Wherever a method is named below, the value is a machine-learned estimate of what it would give, not a calculation or measurement. Some random noise has been added.

Using surrogate r²SCAN+rVV10, we find that the relaxed interfacial work of separation for a film of Ir (001) on zircon-structured YVO4 (100) with titanium at a dose of 7.9e14 cm^-2 at the interface (remark: this method failed a lab check: a work of adhesion's change between two substrates) is about 1.53 J/m².
For Au (111) on Pt-terminated delafossite-structured PtCoO2 (0001) with 8.3e14 atoms/cm² of nitrogen trapped beneath the film (remark: this method has passed no lab check, and failed one on pairs that react), the interfacial work of separation (both surfaces relaxed, impurity retained by the one that binds it more strongly) expected from surrogate r²SCAN+rVV10 is 0.6 J/m².
For a system consisting of the TiN (001)/TaN-terminated ε-Fe2N-structured Ta2N (-12-11) junction incorporating 7.8 atoms of sulfur per square nanometre (remark: this method has passed no lab check, and failed one on pairs that react), the surrogate r²SCAN+rVV10 interfacial work of separation is 0.3 J/m².
For the interface between W (110) and rock salt-structured MgO (001) containing a sheet density of 1.3e15 magnesium atoms per cm² (remark: this method failed a lab check: a work of adhesion's change between two substrates), the interfacial work of separation expected from surrogate r²SCAN+rVV10 is 0.7 J/m².
The work of separation obtained with surrogate DFT-r2SCAN for a layer of Al3Sc (111) on a substrate of SiC (11-20) (4H type) with an amount of boron equivalent to 1/3 ML sandwiched between them (remark: not checked against measurements) is about 2.7 J/m².
